Surrogate-model predictions

Compound, System, Functional, E_B (neutral) [eV]
ferroelectric orthorhombic HfO2, one Sn atom in place of a host Hf atom and one Zr atom in place of a host Hf atom on neighbouring sites, estimated HSE06, 0